Estimates, from a fitted model

The ML-estimated mean atomic volume associated with Ca3CF2O4 is 12.78 Å³.

The ML-estimated mean atomic volume associated with SrVH₅O₆ is 10.29 Å³.

The ML-estimated mean atomic volume associated with TiH8Te2BOF5 is 12.03 Å³.

The ML-estimated mean atomic volume associated with RbSb0.75As0.25 is 41.1 Å³.